GdNO5H2 (No. 4), (10-1)-oriented surface by ML-r2SCAN+rVV10 -> E_surf 0.58 J/m2